These calculated values have been blurred a little, so none is exact.

When interstitial Be diffusion in hafnium silicate (I4_1/amd, zircon-type, q = +2) is treated with approximate r²SCAN, the migration barrier along [0 0 1] is 0.9 eV.
Note on antimony replacing silicon at site 1 (surrounded by 1 Ge and 3 Si) in atomic layer 4 of sample 4 of an amorphous Ni0.50(Si,Ge)0.50 contact on Si0.5Ge0.5: E_seg relative to the bulk with approximate HSE06+SOC is -0.73 eV.
For a SnS/CdPSe3 heterobilayer (remark: this method failed a lab check: barrier for holes), the approximate r2SCAN+rVV10 with HSE06 band edges ΔEv (CdPSe3 relative to SnS) is -0.70 eV.
Evaluating the migration barrier along [0 0 1] for vacancy-mediated W diffusion on the Ta sublattice in tantalum nitride (P-6m2, WC-type) with approximate r²SCAN gives about 3.52 eV.
The predicted metastable E_CBM - E(0/+) for a missing Ga atom in β-gallium oxide (C2/m) (remark: v_Ga(+1) can rearrange into a lower defect; the host may rearrange around v_Ga(+1); v_Ga can rearrange into a lower defect), using approximate HSE, is about 2.32 eV.
As for the Au (100)–1L-InSe interface, the work of adhesion W_adh for rigid separation with approximate r2SCAN+rVV10 comes out at about 0.2 J m-2.
Next is Sb substituting for Si in plane 4 (site 1, 4 Si neighbors) at the a-Ti0.50Si0.50/Si interface, sample 17, where approximate HSE06+SOC puts the change in n-type Schottky barrier height at -0.9 eV.
The approximate r²SCAN functional places the 3D migration barrier for interstitial Ru diffusion in zinc telluride (F-43m, zinc-blende, q = 0, unpaired electrons: 2) (remark: The search reached its limit of time before it had tried every likely hop, so a lower path is likelier than usual) at 0.55 eV.
Applied to Pb in place of Ge or Si at the interface of Si0.75Ge0.25 on Si(110) (0.6×10¹⁴ per cm²) (remark: the alloy is an ordered stand-in), approximate r²SCAN gives the interfacial segregation energy relative to bulk Si0.75Ge0.25 as about -0.1 eV.
The complex binding energy for (F_O–V_La)^2- formed from F_O^+ + V_La^3- (isolated defects minus complex) for F on O's site next to a vacancy of La in hexagonal La2O3 (P-3m1) (remark: F_O–v_La can rearrange into a lower defect), according to approximate HSE, is about 0.55 eV.
In the case of Co migration by the vacancy mechanism in Ir (Fm-3m, fcc, on Ir's site, paired with a vacancy of Ir), the maximum E_saddle among steps that move the dopant from approximate r²SCAN is about 1.33 eV.
With approximate PBE0, the E(0/2+) - E_VBM for the S–S complex (S_O–S_O) in monoclinic hafnium oxide (remark: a level of S_O–S_O may be missing) is 2.87 eV.
